formula & theory & remark & Young's modulus [GPa] \\
\hline
a-SiO2–Al2O3–P2O5 (71.8 mol% SiO2, 22.4 mol% Al2O3, 5.8 mol% P2O5) & ML-r²SCAN+rVV10 & a learned potential made the glass & 75 \\
amorphous Co59Fe19Hf9B13 alloy (at.%) & ML-r2SCAN meta-GGA & a learned potential made the glass; the modulus is about 15% above a fully relaxed glass's & 160 \\
amorphous Si94Sr6 oxynitride with 48% N & ML-r²SCAN+rVV10 & a learned potential made the glass & 143 \\
amorphous Fe63Zr7Si19B11 alloy (at.%) & ML-r2SCAN meta-GGA & a learned potential made the glass; the modulus is about 15% above a fully relaxed glass's & 158 \\
amorphous Ga77Al19Zn4 oxide & ML-r²SCAN+rVV10 & a learned potential made the glass & 121 \\
a-Ge25Si41As34 (at.%) & ML-r²SCAN+rVV10 & a learned potential made the glass & 73 \\
amorphous Ga31Bi46Te23 & ML-r²SCAN+rVV10 & a learned potential made the glass & 33.9 \\
a-In2O3-ZnO-Ga2O3 (molar ratio 56:40:4) & ML-r²SCAN+rVV10 & a learned potential made the glass & 106 \\
amorphous Sb30Al6Ag64 & ML-r²SCAN+rVV10 & a learned potential made the glass & 48.5 \\
amorphous Fe77Ga7W5B11 alloy (at.%) & ML-r2SCAN meta-GGA & a learned potential made the glass; the modulus is about 15% above a fully relaxed glass's & 151 \\
a-Ag44Se26S30 (at.%) & ML-r²SCAN+rVV10 & a learned potential made the glass & 33.4 \\
a-H20N4Si76 (2.151 g/cc) & ML-r²SCAN+rVV10 & a learned potential made the glass & 91 \\
amorphous Ta71Mo15Hf14 oxide & ML-r²SCAN+rVV10 & a learned potential made the glass & 88 \\
a-C78H22 (2.482 g/cc) & ML-r²SCAN+rVV10 & a learned potential made the glass & 380 \\
a-ZnO–In2O3–Ga2O3–WO3 (57.3 mol% ZnO, 28 mol% In2O3, 5.3 mol% Ga2O3, 9.3 mol% WO3) & ML-r²SCAN+rVV10 & a learned potential made the glass & 98 \\
a-In12Si27Te24Se37 (at.%) & ML-r²SCAN+rVV10 & a learned potential made the glass & 19.3 \\